Compound & Space group & System & Method & Remark & Result \\
\hline
ReSr3 & Pm-3m & - & ML-r2SCAN meta-GGA & - & resistivity ρ at 300 K 36.0 μΩ-cm \\
Mg2InCr3S8 & R-3m & - & ML-r2SCAN meta-GGA & without LO-TO splitting & maximum zone-center phonon frequency (no LO-TO splitting) 381 cm⁻¹ \\
amorphous Si61Au32Ta7 oxide & - & - & ML-r2SCAN meta-GGA & a learned potential made the glass & energy of formation per atom -2.46 eV per atom \\
Zn0.6875Cd0.3125Se–Zn0.75Cd0.25Se heterointerface, pseudomorphic on ZnSe(001) & - & - & ML-HSE06+SOC & this method failed a lab check & valence band step from Zn0.75Cd0.25Se to Zn0.6875Cd0.3125Se 0.02 eV \\
AlGaSc2Te4 & Cm & - & ML-HSE06 hybrid DFT & - & estimated band gap 0.33 eV \\
Ra3Li16CaO11 & R3m & - & ML-r2SCAN meta-GGA & - & high-frequency dielectric constant 3.89 \\
Co2Se3Sn3Te4 & R-3m & - & ML-r²SCAN+rVV10 & - & plasma frequency ωp 2.25 eV \\
LaNbO6Rh & P312 & - & ML-PBEsol+U & without LO-TO splitting & maximum zone-center phonon frequency (no LO-TO splitting) 708 cm⁻¹ \\
β-AlIn0.5Ga0.5O3–β-Al1.25In0.25Ga0.5O3 heterointerface, pseudomorphic on β-AlGaO3(010) & - & - & an ML model of a dielectric-dependent hybrid+SOC & this method failed a lab check & conduction band step from β-AlIn0.5Ga0.5O3 to β-Al1.25In0.25Ga0.5O3 0.82 eV \\
Mn2Ni3O6 (11-22) & P-3 & - & ML-r²SCAN+U & - & E_surf 1.29 J m-2 \\
potassium pentafluoroaluminate (K2AlF5) & P-1 & (001) surface, from the bulk band edges & ML-r2SCAN meta-GGA & - & ionization potential 6.82 eV \\
NiRuS10Si2Y2 & P2 & Vac_S^{0}, sulfur-rich environment & ML-r2SCAN meta-GGA & - & E_form 1.70 eV \\